# ML estimates for possibly hypothetical materials

[ML-r²SCAN+U+rVV10] MgN2O4·3H2O (space group Pcca, #54): m_e* = 10 m_e
[ML-HSE06] Na4AlNH4(110) surface (space group Imm2, #44), from the bulk band edges: IP = 3.6 eV
[ML-HSE06] PdAuF7 (palladium gold fluoride) (space group Pnma, #62): high-frequency dielectric constant ε_∞ = 3.0
[ML-r²SCAN with HSE06 band edges] Na5CaTaP4 (space group Cc), P vacancy, in the growth that favours it most (remark: further charges may be stable): ΔH_f (E_F = E_VBM + E_g/2) = 1.4 eV
[an ML model of a learned potential] melt-quenched amorphous Ge0.43Si0.07As0.13Te0.23S0.14: density = 4.6 g/cm3
[ML-r2SCAN] Ni4P2O9 (space group P-3c1, #165): B_0 = 201 GPa
[ML-r²SCAN+rVV10] Zr(0001) on TaN(110) (rock salt structure) (remark: this method failed a lab check): interface separation energy = 4.4 J m-2
[ML-r²SCAN+rVV10] BaCu4SbAs2 (space group P4/mmm, #123), paired As-on-Ba and Ba-on-As antisites, charge: 0: total energy change on exchanging the positions of two nearby atoms = 3.7 eV
[ML-r²SCAN with HSE06 band edges] GaAs (110)–LaIr2 interface (remark: this method failed a lab check): n-SBH = 0.6 eV
[ML-HSE06 + spin-orbit coupling] In0.625Ga0.375As0.875Sb0.125/Cd0.875Mg0.125Se0.25Te0.75, pseudomorphic on ZnTe(001) (remark: this method failed a lab check): conduction band lineup (second layer measured from the first layer) = 0.8 eV
[ML-r2SCAN] Sc3CoC4 on CdZnTe2(110): interfacial energy per unit area (γ_int) = 0.0 J m-2
[ML-r²SCAN with HSE06 band edges] 4H-SiC (0001)–LaPb3 interface (remark: this method failed a lab check): n-SBH = 1.4 eV
[ML-r2SCAN] AlP (110)–Cr3Ga interface: interfacial energy per unit area (γ_int) = 1.6 J m-2
[ML-r²SCAN+rVV10] CaCd2S3 (calcium cadmium sulfide) (space group P1, #1), (112) face: IP = 6.0 eV
[ML-r²SCAN and HSE06] Ca3Cd2Ag5F15 (calcium cadmium silver fluoride) (space group P-1, #2): high-frequency dielectric constant ε_∞ = 2.5
[ML-r²SCAN+rVV10] BiI3 (bismuth iodide) (space group R-3, #148), (0001) face, from the bulk band edges: IP = 6.5 eV